Approximate values: calculated results with some random noise added.

Result for I4/mmm CaO2(001) on R-3c Ga2O3(01-12), approximate r²SCAN+rVV10 level, work of interfacial separation: 0.72 J/m².
Question: For Ge_Si at the GaP/Si(001) heterointerface (1.69×10¹⁴ per cm²), what is the change in the band discontinuities (GaP minus silicon) in approximate HSE06? Answer: about -0.02 eV.
In the case of the RuO₂(110)/GaSe monolayer contact, the unrelaxed separation energy per unit area from approximate r²SCAN+rVV10 is 0.8 J/m².
In the case of Te substituting for Ge or Si at the interface of Ge grown on Si₀.₂₅Ge₀.₇₅(001) (0.79×10¹⁴ per cm²) (remark: the alloy is an ordered stand-in), the energy of segregation from the germanium interior to the interface from approximate r2SCAN is 0.0 eV.
Based on approximate HSE06, the E_b (positive = bound) for neutral pair from neutral constituents for the W–La complex (W_Hf–La_Hf) in monoclinic HfO₂ (P2₁/c, #14) is estimated at 3.1 eV.
